Surrogate-model predictions

* delafossite PtCoO₂(0001) on top of trigonal NiTe₂(0001): estimated r2SCAN+rVV10 interfacial work of separation 3.42 J/m2